{"compound": "BeTe(001)–Nb3Ga interface", "method": "ML-r²SCAN with HSE06 band edges", "remark": "this method failed a lab check", "n-type SBH [eV]": 1.97}
{"compound": "diamond(111)–ReSi interface", "method": "ML-r²SCAN with HSE06 band edges", "remark": "this method failed a lab check", "n-type SBH [eV]": 4.55}
{"compound": "6H-SiC(0001)–α-FeSi2 interface", "method": "ML-r²SCAN with HSE06 band edges", "remark": "this method failed a lab check", "n-type SBH [eV]": 0.86}
{"compound": "MoNi4 on InGaAs2(001)", "method": "ML-r²SCAN with HSE06 band edges", "remark": "this method failed a lab check", "n-type SBH [eV]": 0.00}